Estimates, from a fitted model

# ML-estimated static permittivity
P3C2F23, 3.08
Eu2Y2CdAs2P2, 18.9
Mg4Nb3O20Si2Tb3, 14.9
Sc2H6S3O12, 6.9
Ba4TiRu3O12 (barium titanium ruthenium oxide), 47.8
Ge3LaNb3O12, 39.6
InAs0.97P0.03, 15.2
Tl3SbSe3, 34.2